{"compound": "CoC6N6F3", "space_group": "P-31m, No. 162", "method": "ML-DFT (r2SCAN)", "hole mass [m_e]": 8.9}
{"compound": "SrCdAsH", "space_group": "P63mc, No. 186", "method": "ML-DFT (r2SCAN)", "hole mass [m_e]": 0.53}
{"compound": "PbMg39O40", "space_group": "C2/m, No. 12", "method": "ML-DFT (r2SCAN)", "hole mass [m_e]": 4.5}
{"compound": "Rb2Pd(BrO3)6", "space_group": "R-3, No. 148", "method": "ML-DFT (r2SCAN)", "hole mass [m_e]": 13.8}
{"compound": "Rb5Zr4F21", "space_group": "P21, No. 4", "method": "ML-DFT (r2SCAN)", "hole mass [m_e]": 48}
{"compound": "LiCaPaAgF9", "space_group": "P21, No. 4", "method": "ML-DFT (r2SCAN)", "hole mass [m_e]": 21.8}
{"compound": "Mg2VNi2P7O24", "space_group": "P-1", "method": "ML-r2SCAN+U", "hole mass [m_e]": 11.8}
{"compound": "BaGa2As2", "space_group": "P21/c, No. 14", "method": "ML-DFT (r2SCAN)", "hole mass [m_e]": 0.83}
{"compound": "CsSiH5", "space_group": "Cm, No. 8", "method": "ML-DFT (r2SCAN)", "hole mass [m_e]": 1.46}
{"compound": "K3Ca2ZnAs3", "space_group": "C2/m, No. 12", "method": "ML-r2SCAN+rVV10", "hole mass [m_e]": 1.49}
{"compound": "RbK2GeI5", "space_group": "I4/mcm", "method": "ML-r2SCAN+rVV10", "hole mass [m_e]": 0.91}
{"compound": "NaBa3Ho3Si6O20", "space_group": "Ama2", "method": "ML-DFT (r2SCAN)", "hole mass [m_e]": 12.6}
{"compound": "CoGaO3", "space_group": "Pnma, No. 62", "method": "ML-DFT (r2SCAN)", "hole mass [m_e]": 4.8}
{"compound": "Lu11Y5O24", "space_group": "F222", "method": "ML-DFT (r2SCAN)", "hole mass [m_e]": 4.1}
{"compound": "barium divanadate", "space_group": "C2/m, No. 12", "method": "ML-DFT (r2SCAN)", "hole mass [m_e]": 3.6}
{"compound": "BiZn2VO6", "space_group": "P-1, No. 2", "method": "ML-r2SCAN+rVV10", "hole mass [m_e]": 3.5}